# Output of a DFT surrogate for known or invented materials

With ML-DFT-r2SCAN, we obtain for amorphous SiO2/HfO2 with an oxide layer of Gd, at 10.9×10¹⁴ cations/cm² (remark: a learned potential made the glass; this method failed a lab check; the HfO2 is largely crystalline) a threshold voltage shift of -0.446 V.